Formula	Functional	Remark	Hole barrier from the first layer into the second [eV]
InP₀.₆₈₇₅As₀.₃₁₂₅/Ga₀.₃₇₅In₀.₆₂₅As heterostructure grown on GaSb(001)	ML-HSE06+SOC	this method failed a lab check	-0.27
AlP₀.₇₅As₀.₂₅/Ga₀.₄₃₇₅Al₀.₅₆₂₅As heterostructure grown on AlP(110)	ML-HSE06+SOC	this method failed a lab check	-0.81
GaSb/Al0.8125Ga0.1875As0.1875Sb0.8125 on GaSb(001)	ML-HSE06+SOC	this method failed a lab check	0.44
Al₀.₀₆₂₅Ga₀.₉₃₇₅As₀.₅₆₂₅Sb₀.₄₃₇₅/In₀.₆₈₇₅Ga₀.₃₁₂₅As₀.₅P₀.₅ heterostructure grown on InP(001)	ML-HSE06+SOC	this method failed a lab check	0.50
InP₀.₅₆₂₅As₀.₄₃₇₅/ZnTe₀.₇₅S₀.₂₅ heterostructure grown on InP(110)	ML-HSE06+SOC	this method failed a lab check	0.09
Ga₀.₈₇₅In₀.₁₂₅As/In₀.₁₂₅Al₀.₁₈₇₅Ga₀.₆₈₇₅As heterostructure grown on GaAs₀.₃₁₂₅P₀.₆₈₇₅(001)	ML-HSE06+SOC	this method failed a lab check	0.12
Al₀.₁₈₇₅In₀.₈₁₂₅As/GaP₀.₅₆₂₅As₀.₄₃₇₅ heterostructure grown on InP(001)	ML-HSE06+SOC	this method failed a lab check	-0.05
Ga₀.₅₆₂₅Al₀.₄₃₇₅As/In₀.₃₇₅Al₀.₄₃₇₅Ga₀.₁₈₇₅P heterostructure grown on GaAs(001)	ML-HSE06+SOC	this method failed a lab check	0.47